Q: What does ML-r2SCAN+rVV10 give for ScAl3(100) on a BaWO4(001) substrate (remark: this method failed a lab check)?
A: The ideal work of separation (W_sep) is 1.0 J/m2.

Task: estimate the ML-r2SCAN+rVV10 result for Li2S(111) on a CsICl2(12-32) substrate (remark: this method failed a lab check).
Answer: ideal work of separation (W_sep) 0.2 J/m2

Task: estimate the ML-r2SCAN+rVV10 result for SiS2(100) on an IrSb3(110) substrate (remark: this method failed a lab check).
Answer: ideal work of separation (W_sep) 0.2 J/m2

Task: estimate the ML-r2SCAN+rVV10 result for Fm-3m K2O(111) on Pnma CaSnO3(100) (remark: this method failed a lab check).
Answer: ideal work of separation (W_sep) 0.5 J/m2

Q: What does ML-r2SCAN+rVV10 give for Cmc21 Si2N2O(110) on R-3m RbTbSe2(11-20), fit 4 (remark: this method failed a lab check)?
A: The ideal work of separation (W_sep) is 1.1 J/m2.

Q: What does ML-r2SCAN+rVV10 give for RbHoS2(11-20) on a BaO2(001) substrate (remark: this method failed a lab check)?
A: The ideal work of separation (W_sep) is 0.5 J/m2.

Task: estimate the ML-r2SCAN+rVV10 result for Sr3SiO5(101) on a Cu2O(110) substrate (remark: this method failed a lab check).
Answer: ideal work of separation (W_sep) 1.6 J/m2

Task: estimate the ML-r2SCAN+rVV10 result for FePt(101) on a BaGeO3(001) substrate (remark: this method failed a lab check).
Answer: ideal work of separation (W_sep) 1.0 J/m2